Rough figures, taken from calculations and perturbed at random

approximate DFT-HSE06 run on 4H-SiC, As-Cl pair (As(Si)–Cl(C)) finished: transition level above valence band (+2/+1) = 2.15 eV
approximate DFT-HSE06 run on HfO2 (Pca21), Mg on Hf's site next to Sc on Hf's site (remark: the host may rearrange around Mg_Hf(0)) finished: binding energy (positive if they attract) (Mg_Hf(0) + Sc_Hf(-1) → Mg_Hf–Sc_Hf(-1)) = 0.63 eV
approximate DFT-r2SCAN run on diamond-cubic Si, Feᵢ diffusion, q=+1, unpaired electrons: 3 (remark: The lowest form's or the saddle's largest moves, in the smaller cell and then in HSE06, add up to over 0.8 Å, so HSE06's value is less sure) finished: migration barrier (in all three dimensions) = 0.8 eV
approximate DFT-HSE06 run on h-BN, Si-vacancy pair (Si(B)–v(B)) finished: transition level below conduction band (0/-1) = 2.06 eV
approximate DFT-HSE06 run on wurtzite GaN, Ca-Sn pair (Ca(Ga)–Sn(Ga)) finished: binding energy (positive if they attract) (Ca_Ga(0) + Sn_Ga(+1) → Ca_Ga–Sn_Ga(+1)) = 0.07 eV
approximate DFT-HSE06 run on sapphire (Al₂O₃), La-vacancy pair (La(Al)–v(Al)) (remark: La_Al–v_Al(0) can rearrange into a lower defect; the host may rearrange around La_Al–v_Al(0); La_Al–v_Al can rearrange into a lower defect; v_Al can rearrange into a lower defect) finished: binding energy (positive if they attract) (between neutral defects) = 2.71 eV
approximate DFT-HSE06 run on beta-Ga2O3 (C2/m), C on O's site next to Ca on Ga's site finished: binding energy (positive if they attract) (C_O(-1) + Ca_Ga(-1) → C_O–Ca_Ga(-2)) = -0.75 eV
approximate DFT-HSE06 run on baddeleyite (ZrO₂), Sr-Sr pair (Sr(Zr)–Sr(Zr)) (remark: the host may rearrange around Sr_Zr–Sr_Zr(0); the host may rearrange around Sr_Zr–Sr_Zr(-2)) finished: transition level above valence band (0/-2) = 1.34 eV
approximate DFT-HSE06 run on 2H-MoS₂, W-H pair (W(Mo)–Hᵢ) finished: binding energy (positive if they attract) (W_Mo(0) + H_i(0) → W_Mo–H_i(0)) = 0.25 eV
approximate DFT-HSE06 run on diamond-cubic Ge, Inᵢ diffusion, q=+1 finished: migration barrier (in all three dimensions) = 0.93 eV
approximate DFT-HSE06 run on Si2N2O (Cmc21), F on O's site next to P on Si's site finished: transition level above valence band (0/-2) = 5.81 eV